Surrogate-model predictions

{"compound": "Cu2CdGeS4(110) (Pmn21) with a Ba3Nb2O8(0001) (R-3m) overlayer", "method": "ML-r2SCAN+rVV10", "work of interfacial separation [J/m2]": 0.73}
{"compound": "Cmcm HfSi2(010) on P42/mnm Ti2N(111)", "method": "ML-r2SCAN+rVV10", "work of interfacial separation [J/m2]": 4.21}
{"compound": "Pmn21 WTe2(001) on I4/mmm WSi2(101)", "method": "ML-r2SCAN+rVV10", "work of interfacial separation [J/m2]": 0.48}
{"compound": "ThN(111) (Fm-3m) with a Cd(0001) (P63/mmc) overlayer", "method": "ML-r2SCAN+rVV10", "work of interfacial separation [J/m2]": 2.05}
{"compound": "Ag3Sn(021) (Pmmn) with a NbIr(101) (P4/mmm) overlayer", "method": "ML-r2SCAN+rVV10", "work of interfacial separation [J/m2]": 2.87}
{"compound": "Mo2N(001) (I41/amd) with a ThSe(100) (Fm-3m) overlayer", "method": "ML-r2SCAN+rVV10", "work of interfacial separation [J/m2]": 2.31}
{"compound": "CsPbF3(110) (Pm-3m) with an Al(110) (Fm-3m) overlayer", "method": "ML-r2SCAN+rVV10", "remark": "this method failed a lab check: work of separation", "work of interfacial separation [J/m2]": 0.84}
{"compound": "Pmmn RuB2(110) on Pnma Bi2S3(100)", "method": "ML-r2SCAN+rVV10", "remark": "this method failed a lab check: work of separation", "work of interfacial separation [J/m2]": 1.09}